Predictions of a model fitted to DFT for known or invented materials (not calculations).

Q: What does ML-DD-RSH-CAM give for a cobalt self-interstitial (Co_i) in CoLiK2H6 (R-3m) (remark: further charges may be stable)?
A: The (0/−) thermodynamic transition level above the valence band edge is 5.18 eV.

Task: estimate the ML-r2SCAN with HSE06 band edges result for substitutional holmium on the titanium site (Ho_Ti) in Ti3O3N2 (Cm) (remark: further charges may be stable; 4f levels left out).
Answer: (0/−) thermodynamic transition level above the valence band edge 0.41 eV

Task: estimate the ML-HSE result for an arsenic vacancy (V_As) in Mg2Ba2As3 (C2/m) (remark: further charges may be stable).
Answer: (0/−) thermodynamic transition level above the valence band edge 1.10 eV

Q: What does ML-DD-RSH-CAM give for substitutional carbon on the nitrogen site (C_N) in Mg2NF (I4_1/amd) (remark: further charges may be stable)?
A: The (0/−) thermodynamic transition level above the valence band edge is 2.58 eV.

Q: What does ML-DD-RSH-CAM give for substitutional tin on the bismuth site (Sn_Bi) in ScBiTe3 (R3m) (remark: further charges may be stable)?
A: The (0/−) thermodynamic transition level above the valence band edge is 0.00 eV.

Task: estimate the ML-r2SCAN+rVV10 with HSE06 band edges result for a cadmium vacancy (V_Cd) in cadmium germanium diarsenide (I-42d) (remark: further charges may be stable).
Answer: (0/−) thermodynamic transition level above the valence band edge 0.04 eV

Task: estimate the ML-HSE result for selenium on the chromium site (Se_Cr) in Cr2SrLi2Se5 (P1) (remark: further charges may be stable).
Answer: (0/−) thermodynamic transition level above the valence band edge 0.90 eV

Task: estimate the ML-HSE result for a hydrogen interstitial defect (H_i) in silicon dioxide (I-42d) (remark: further charges may be stable).
Answer: (0/−) thermodynamic transition level above the valence band edge 5.35 eV

Task: estimate the ML-r2SCAN+rVV10 with HSE06 band edges result for P on S's site in HfS3 (Cmcm) (remark: further charges may be stable).
Answer: (0/−) thermodynamic transition level above the valence band edge 1.13 eV

Task: estimate the ML-HSE result for a rubidium vacancy (V_Rb) in AgRb2AsS4 (Fddd) (remark: further charges may be stable).
Answer: (0/−) thermodynamic transition level above the valence band edge 0.39 eV

Task: estimate the ML-HSE result for a selenium vacancy (V_Se) in PdK2Se2 (Pbca) (remark: further charges may be stable).
Answer: (0/−) thermodynamic transition level above the valence band edge 1.70 eV

Task: estimate the ML-r2SCAN with HSE06 band edges result for substitutional nitrogen on the oxygen site (N_O) in calcium tungsten oxide (I4_1/a) (remark: further charges may be stable).
Answer: (0/−) thermodynamic transition level above the valence band edge 2.29 eV

Q: What does ML-HSE give for substitutional nitrogen on the oxygen site (N_O) in ZnMgO2 (R-3m) (remark: further charges may be stable)?
A: The (0/−) thermodynamic transition level above the valence band edge is 1.68 eV.

Task: estimate the ML-HSE result for substitutional tungsten on the tantalum site (W_Ta) in Ta6O19Te2 (P6_3/m) (remark: further charges may be stable).
Answer: (0/−) thermodynamic transition level above the valence band edge 3.64 eV

Q: What does ML-r2SCAN with HSE06 band edges give for a zinc vacancy (V_Zn) in ZnRb2Ge (I4_1/amd) (remark: further charges may be stable)?
A: The (0/−) thermodynamic transition level above the valence band edge is 0.58 eV.

Q: What does ML-HSE give for substitutional carbon on the nitrogen site (C_N) in aluminium nitride (P6_3mc) (remark: further charges may be stable)?
A: The (0/−) thermodynamic transition level above the valence band edge is 1.71 eV.

Q: What does ML-r²SCAN give for substitutional magnesium on the scandium site (Mg_Sc) in ScLi5S4 (Pmmn) (remark: further charges may be stable)?
A: The (0/−) thermodynamic transition level above the valence band edge is 1.10 eV.

Task: estimate the ML-HSE result for a hydrogen vacancy (V_H) in C13H17NO (P2_1) (remark: further charges may be stable).
Answer: (0/−) thermodynamic transition level above the valence band edge 3.80 eV

Q: What does ML-r2SCAN with HSE06 band edges give for strontium on the boron site (Sr_B) in Tm4Sr2B10O23 (Pccn) (remark: further charges may be stable; 4f levels left out)?
A: The (0/−) thermodynamic transition level above the valence band edge is 1.91 eV.

Task: estimate the ML-r2SCAN with HSE06 band edges result for a phosphorus vacancy (V_P) in Zn3Si2P2Se4 (I-42d) (remark: further charges may be stable).
Answer: (0/−) thermodynamic transition level above the valence band edge 1.36 eV

Task: estimate the ML-r2SCAN+rVV10 with HSE06 band edges result for substitutional nickel on the cadmium site (Ni_Cd) in CdHgMg2Se4 (I-42m) (remark: further charges may be stable).
Answer: (0/−) thermodynamic transition level above the valence band edge 1.94 eV

Task: estimate the ML-r2SCAN with HSE06 band edges result for substitutional tellurium on the zinc site (Te_Zn) in SnAl2ZnN4 (I-42m) (remark: further charges may be stable).
Answer: (0/−) thermodynamic transition level above the valence band edge 2.89 eV

Q: What does ML-HSE give for substitutional aluminum on the hafnium site (Al_Hf) in HfMg2O4 (C2/m) (remark: further charges may be stable)?
A: The (0/−) thermodynamic transition level above the valence band edge is 1.06 eV.

Q: What does ML-r2SCAN with HSE06 band edges give for a hafnium vacancy (V_Hf) in PdHfGe (F-43m) (remark: further charges may be stable)?
A: The (0/−) thermodynamic transition level above the valence band edge is 0.28 eV.